Surrogate-model predictions

formula & method & remark & ideal work of separation [J m-2] \\
\hline
CdSiAs₂(101) on a ZnTe(100) substrate & ML-predicted r2SCAN+rVV10 & - & 0.53 \\
I-42d SiO2(101) on R-3c RhF3(0001) & ML-predicted r2SCAN+rVV10 & - & 2.25 \\
Pm-3m K3AuO(110) on P2/c InNbO4(010) & ML-predicted r2SCAN+rVV10 & - & 0.44 \\
fcc Co(100) on a Pt₃Te₄(0001) substrate & ML-predicted r2SCAN+rVV10 & - & 1.81 \\
I4/m Nb5Te4(110) on P-6m2 TaN(10-10) & ML-predicted r2SCAN+rVV10 & - & 0.79 \\
FeAl₆(111) on a MgV₂O₆(001) substrate & ML-predicted r2SCAN+rVV10 & this method failed a lab check: work of separation & 1.64 \\
I4/mcm Ni2B(110) on Fm-3m HoTe(100) & ML-predicted r2SCAN+rVV10 & - & 2.51 \\
LaTe(100) on a TaP(103) substrate & ML-predicted r2SCAN+rVV10 & - & 1.71 \\
Pm-3m MgPd(111) on P21/c Ba2Bi2O5(10-1) & ML-predicted r2SCAN+rVV10 & this method failed a lab check: work of separation & 1.33 \\
Pnma Ni2Si(001) on R-3m LiRhO2(10-14) & ML-predicted r2SCAN+rVV10 & this method failed a lab check: work of separation & 2.35 \\
P4132 Nb3Al2C(110) on P6/mmm ThNi2(10-10) & ML-predicted r2SCAN+rVV10 & - & 4.71 \\
Fm-3m Cu(111) on Fm-3m K2PtCl6(111) & ML-predicted r2SCAN+rVV10 & this method failed a lab check: work of separation & 0.83 \\